Predictions of a model fitted to DFT for possibly hypothetical materials.

We ran ML-r2SCAN on RhScSr3O6 in P2/c and found that its electron effective mass m* is 6.0 m_e.

When Rh2LiCsS4 in Cmcm is calculated with ML-r2SCAN+rVV10, the electron effective mass m* is 0.66 m_e.

We ran ML-r2SCAN+rVV10 on Bi2H2IBr3 in P3m1 and found that its electron effective mass m* is 0.41 m_e.

When Ca2Ti2O5Cl2 in I41cd is calculated with ML-r2SCAN+rVV10, the electron effective mass m* is 1.05 m_e.

We ran ML-r2SCAN+rVV10 on CaCl2·4H2O in P-1 and found that its electron effective mass m* is 0.47 m_e.

We ran ML-r2SCAN+rVV10 on C16H18N2Zn in P1 and found that its electron effective mass m* is 5.8 m_e.

We ran ML-r2SCAN+U on FeInMoO6 in P21 and found that its electron effective mass m* is 2.74 m_e.

We ran ML-r2SCAN on W2Cs2O8 in P2_1/c and found that its electron effective mass m* is 13.8 m_e.

We ran ML-r2SCAN+U on Fe3Se4O10Cl2 in C2/m and found that its electron effective mass m* is 10.5 m_e.

We ran ML-r2SCAN+rVV10 on Rh2YK3Se6 in C2/m and found that its electron effective mass m* is 0.61 m_e.

When Rb5Ca3MnHg15O16 in Pmn21 is calculated with ML-r2SCAN+U, the electron effective mass m* is 0.83 m_e.

When C13H21BrI2O in P-1 is calculated with ML-r2SCAN+rVV10, the electron effective mass m* is 5.1 m_e.

We ran ML-r2SCAN+rVV10 on C5H4Br2PN in P2_1/c and found that its electron effective mass m* is 4.7 m_e.

When NiMgP4O12 in C2/c is calculated with ML-r2SCAN+U, the electron effective mass m* is 32 m_e.

We ran ML-r2SCAN+rVV10 on C9H9NO5S in P-1 and found that its electron effective mass m* is 6.6 m_e.

When YBiO3 in C2/m is calculated with ML-r2SCAN, the electron effective mass m* is 0.73 m_e.

We ran ML-r2SCAN on Ag2HgHfSe2S2 in C2 and found that its electron effective mass m* is 0.238 m_e.

When AuCuK4Ge2 in Pnnm is calculated with ML-r2SCAN+rVV10, the electron effective mass m* is 0.49 m_e.

We ran ML-r2SCAN+rVV10 on Au2InAlTe4 in I-4 and found that its electron effective mass m* is 0.057 m_e.

We ran ML-HSE06 with spin-orbit coupling where it matters, over all directions on Ba2Zr7O16 in R-3 and found that its electron effective mass m* is 2.68 m_e.

We ran ML-r2SCAN on SnSiSe2 in P213 and found that its electron effective mass m* is 0.99 m_e.

When Ca3Tl2O6 in R-3m is calculated with ML-r2SCAN+rVV10, the electron effective mass m* is 0.36 m_e.

When AuK4I3 in P4/mmm is calculated with ML-r2SCAN+rVV10, the electron effective mass m* is 0.58 m_e.

When AgYLa2S5 in P4mm is calculated with ML-r2SCAN, the electron effective mass m* is 0.48 m_e.